ML-HSE06 + SOC predicts that the interface of InAsP (P content 87.5%) with In0.375Al0.625As0.5P0.5 on GaAs(001) (remark: this method failed a lab check) has a ΔE_v (InAs0.125P0.875 relative to In0.375Al0.625As0.5P0.5) of 0.29 eV.
ML-HSE predicts that Sn7Br2F12 in P-6 has an optical permittivity ε_opt of 3.73.
ML-HSE gives Sm2MgSiTe6 in Pca21 a static relative permittivity of 14.9.
ML-r²SCAN predicts that a neutral titanium vacancy in Ni2TiRh in Fm-3m (Ti-rich) has a defect formation enthalpy ΔH_f of 3.67 eV.
ML-r²SCAN gives Au3Cu on diamond(111) a γ_int of 4.02 J/m2.
ML-r²SCAN+rVV10 with HSE06 band edges predicts that Ba on Mn's site in Ba2MnTe3 in Pnma (remark: further charges may be stable) has a (0/−1) CTL above the VBM of 2.15 eV.
ML-r²SCAN+rVV10 predicts that the CoSi2(111)–monolayer ZrSe3 interface has a work of adhesion W_adh for rigid separation of 0.87 J/m2.
ML-r²SCAN+rVV10 predicts that CaGa2I6 in R3 (remark: without LO-TO splitting) has a highest Γ-point phonon frequency of 249 cm^-1.